None of the values below was calculated or measured; each is a machine-learned estimate of what the named method would yield. Some random noise has been added.

At the ML-HSE level, the neutral-pair binding energy for the 1NN complex of N substituting for Se with an adsorbed Hf atom in MoSe₂ monolayer is 2.05 eV.
If you need the association energy (> 0 is attractive) for neutral pair from neutral constituents for a V_O-Ta_Al pair in rhombohedral lanthanum aluminium oxide, ML-HSE gives about -0.1 eV.
Note that the ML-HSE association energy (neutral pair from neutral constituents, > 0 is attractive) for a defect pair of S at the O position and C at the Ti position in anatase TiO<sub>2</sub> is 1.33 eV.
If you need the binding energy (positive if they attract) (between neutral defects) for an In atom occupying a Ga lattice site adjacent to a Hf atom occupying a Ga lattice site in monoclinic gallia, ML-HSE gives 0.79 eV.
For a pair made of a substitutional La impurity at the Zn site and a substitutional vanadium impurity at the Zn site in cubic ZnTe, the pairing energy (neutral pair from neutral constituents, > 0 is attractive) expected from ML-HSE is 0.6 eV.
Within ML-HSE, the binding energy (positive if they attract) (between neutral defects) for a chromium substitutional on aluminum adjacent to the iron interstitial in AlAs (aluminum arsenide) comes to 1.36 eV.
ML-HSE puts the binding energy of the complex (neutral defects, isolated defects minus complex) for a Hf_Ga-V_Ga pair in zinc-blende GaP at 2.2 eV.
Q: What is the ML-HSE binding energy E$_b$ (positive = bound) for neutral defects for a complex of an As atom occupying a S lattice site and a Mo atom occupying a Zn lattice site in zinc-blende ZnS (F-43m)? A: about 3.9 eV.
The ML-HSE result for the binding energy for neutral pair from neutral constituents (energy released on pairing) of Au on Sn's site next to Cr on Sn's site in rutile SnO2 (P42/mnm) is 0.7 eV.
When a vacancy of P next to W on Ga's site in zinc-blende GaP (F-43m) is treated with ML-HSE, the pairing energy (energy cost of separating the pair) for neutral defects is about 1.1 eV.
ML-HSE predicts the binding energy (positive if they attract) (between neutral defects) for B on Be's site next to P on O's site in wurtzite BeO (P63mc) to be 5.8 eV.
Evaluating the binding energy for WS₂ monolayer containing substitutional Ge on the W site and an extra B atom on the monolayer as nearest neighbours (remark: all defects neutral) with ML-HSE gives 4.4 eV.
For the binding energy (energy released on pairing) for neutral pair from neutral constituents for La on Si's site next to interstitial Pd in ZrSiO4 (I41/amd), the ML-HSE value is 5.42 eV.
